Rough figures, taken from calculations and perturbed at random

With approximate HSE06, we obtain for Ca on Hf's site next to W on Hf's site in monoclinic HfO2 (space group P21/c) (remark: the host may rearrange around Ca_Hf–W_Hf(+3); the host may rearrange around Ca_Hf(0)) a complex binding energy for total charge +3 of 0.46 eV.